Estimated by a model fitted to DFT

[surrogate r2SCAN] GaN [P63mc], S migration by the interstitial mechanism, wurtzite, charge +2: migration barrier = 1.28 eV
[ML-estimated HSE06] 4H-silicon carbide, defect pair of F at the C position and Sc at the C position (F(C)–Sc(C)): binding energy (positive if they attract) (F_C(+1) + Sc_C(0) → F_C–Sc_C(+1)) = 2.02 eV
[ML-HSE06] 2H-WSe2 [P63/mmc], Ga on W's site next to Ta on W's site (remark: shallow levels aren't counted): transition level above valence band (-1/-2) = 0.72 eV
[surrogate HSE06] ZrSiO4 [I41/amd], La on Zr's site next to Na on Zr's site: binding energy (positive if they attract) (La_Zr(-1) + Na_Zr(0) → La_Zr–Na_Zr(-1)) = 0.41 eV